Hf4ZrTi3Ni8O24 (P-1) was studied in ML-r2SCAN, where its K$_{0}$ equals 193 GPa.
Within ML-r2SCAN with HSE06 band edges, a Cu antisite on the Al site (Cu$_{Al}$) in Cu$_{2}$AlBSe$_{4}$ (I-4, no. 82) (at the defect's most favorable μ limit) (remark: further charges may be stable) is found to have a formation energy (E$_{F}$ = E$_{g}$/2) of -0.49 eV.
CuSnPO4 (Cmcm) was studied in ML-DD-r2SCANH with spin-orbit coupling, where its predicted band-gap energy equals 3.31 eV.
Within ML-r2SCAN+rVV10 with HSE06 band edges, Bi$_{2}$Te$_{2}$S(0001) [R-3m] covered by Pt$_{3}$Ge(101) [I4/mcm] (remark: this method failed a lab check) is found to have a Schottky barrier height for electrons of -0.59 eV.
Within ML-r2SCAN, La$_{4}$SiNi$_{4}$Ge$_{2}$Ru (I-4m2, no. 119) is found to have a K$_{0}$ of 83 GPa.
Li replacing Be (Li$_{Be}$) in BeSiAsP (I2$_{1}$2$_{1}$2$_{1}$, no. 24) was studied in ML-r2SCAN with HSE06 band edges (remark: further charges may be stable), where its acceptor ionization energy (0/-) equals 0.06 eV.
Within ML-r2SCAN+rVV10 with HSE06 band edges, ZnSiAs$_{2}$(100) [I-42d] covered by HoRh(110) [Pm-3m] (remark: this method failed a lab check; 4f levels left out) is found to have a Schottky barrier height for electrons of 1.03 eV.
Y$_{2}$Ti$_{2}$O$_{7}$(100) [Fd-3m] covered by Zr$_{2}$InN(0001) [P6$_{3}$/mmc] was studied in ML-r2SCAN+rVV10 with HSE06 band edges (remark: this method failed a lab check), where its Schottky barrier height for electrons equals 0.44 eV.
Within ML-r2SCAN, La$_{2}$Cu$_{3}$ (Cmcm, no. 63) is found to have a shear modulus of 12.5 GPa.
Within ML-HSE06, Mo replacing Nb (Mo$_{Nb}$) in Sr$_{4}$Nb$_{2}$O$_{9}$ (P6$_{3}$/m, no. 176) (remark: further charges may be stable) is found to have a (+/0) donor level above the valence band of 3.56 eV.
Within ML-r2SCAN, MgIr$_{3}$ (I4/mmm, no. 139) is found to have a plasma energy of 4.78 eV.
1L SnO/PtTe$_{2}$ was studied in ML-r2SCAN+rVV10, where its unrelaxed interfacial cleavage energy equals 0.22 J m-2.
Within ML-HSE06, a-TeSrLaO$_{x}$N$_{y}$ (Te:Sr:La = 42:36:22, O:N = 60:40) (remark: a learned potential made the glass) is found to have a predicted bandgap with tail states of 2.93 eV.
the junction between Ge and In$_{0.25}$Al$_{0.75}$As$_{0.4375}$P$_{0.5625}$, strained to GaAs (110) was studied in ML-HSE06+SOC (remark: this method failed a lab check), where its valence band discontinuity ΔE$_{v}$ (positive if higher in the first layer) equals 1.27 eV.
Within ML-r2SCAN, La$_{3}$BiO$_{6}$ (Cmc2$_{1}$, no. 36) is found to have a static dielectric constant ε$_{0}$ of 22.0.
Within ML-r2SCAN, TaNbCo (Fmmm, no. 69) is found to have a resistivity ρ at 300 K of 61 uOhm cm.